ML-r²SCAN gives CuInSi2P4(100) surface [I-4, #82] an ionization energy of 5.10 eV.